Learned estimates of DFT results for possibly hypothetical materials (not first-principles results).

Task: estimate the ML-r²SCAN+rVV10 result for an In(101) [I4/mmm]/CuInSe2(110) [I-42d] stack (remark: this method failed a lab check).
Answer: W_sep 0.67 J/m^2

Task: estimate the ML-r²SCAN+rVV10 result for a TiO(20-1) [C2/m]/TiSi(210) [Pnma] stack (remark: this method failed a lab check).
Answer: W_sep 2.24 J/m^2

Task: estimate the ML-r²SCAN+rVV10 result for a ThRh3(100) [Pm-3m]/La2O3(110) [Ia-3] stack (remark: this method failed a lab check).
Answer: W_sep 1.87 J/m^2

Task: estimate the ML-r²SCAN+rVV10 result for a Ba4Sb2O(101) [I4/mmm]/BaZnF4(010) [Cmc21] stack (remark: this method failed a lab check).
Answer: W_sep 0.70 J/m^2

Task: estimate the ML-r²SCAN+rVV10 result for a CaGa4O7(100) [C2/c]/WC(10-10) [P-6m2] stack (remark: this method failed a lab check).
Answer: W_sep 1.98 J/m^2

Task: estimate the ML-r²SCAN+rVV10 result for a SbI3(0001) [R-3]/Nd2Se3(0001) [R-3m] stack (remark: this method failed a lab check).
Answer: W_sep 0.21 J/m^2

Task: estimate the ML-r²SCAN+rVV10 result for Pn-3m SiC2N4(100) on Immm V3B4(001) (remark: this method failed a lab check).
Answer: W_sep 2.52 J/m^2

Task: estimate the ML-r²SCAN+rVV10 result for a LaCrO3(001) [Pnma]/TaON(100) [P21/c] stack (remark: this method failed a lab check).
Answer: W_sep 2.84 J/m^2

Task: estimate the ML-r²SCAN+rVV10 result for a W(100) [Im-3m]/BaPdS2(110) [Cmcm] stack (remark: this method failed a lab check).
Answer: W_sep 2.91 J/m^2

Task: estimate the ML-r²SCAN+rVV10 result for a K2S3(100) [Cmc21]/CuInS2(110) [I-42d] stack (remark: this method failed a lab check).
Answer: W_sep 0.58 J/m^2

Q: What does ML-r²SCAN+rVV10 give for an AlP(100) [F-43m]/Lu2SiO5(11-1) [C2/c] stack (remark: this method failed a lab check)?
A: The W_sep is 1.66 J/m^2.

Q: What does ML-r²SCAN+rVV10 give for a LaLuO3(001) [Pnma]/CdSe(110) [F-43m] stack (remark: this method failed a lab check)?
A: The W_sep is 1.09 J/m^2.

Q: What does ML-r²SCAN+rVV10 give for R-3m Y2C(10-14) on F-43m AlP(110) (remark: this method failed a lab check)?
A: The W_sep is 1.82 J/m^2.

Task: estimate the ML-r²SCAN+rVV10 result for a RbSmO2(0001) [R-3m]/SiC(111)B [F-43m] stack (remark: this method failed a lab check).
Answer: W_sep 0.55 J/m^2

Q: What does ML-r²SCAN+rVV10 give for an Os(0001) [P63/mmc]/As2Se3(010) [P21/c] stack (remark: this method failed a lab check)?
A: The W_sep is 2.10 J/m^2.

Task: estimate the ML-r²SCAN+rVV10 result for I4/mcm KN3(112) on Cmc21 K2S3(010) (remark: this method failed a lab check).
Answer: W_sep 0.43 J/m^2